Estimates for ideal, clean interfaces

ML-estimated r²SCAN+rVV10 gives wurtz-stannite Cu₂HgSiSe₄ (010) on orthorhombic Ag₃AsS₄ (010) a work per unit area to separate the interface into two free surfaces of 0.68 J m-2.